Machine-learning estimates, not calculations

According to estimated HSE, Cu(i)–Fe(Al) in α-Al2O3 has a binding energy (positive if they attract) (Fe_Al(-1) + Cu_i(+1) → Fe_Al–Cu_i(0)) of 1.12 eV. According to ML-estimated HSE, H(i)–Li(B) in c-BN has a binding energy (positive if they attract) (between neutral defects) of 5.9 eV.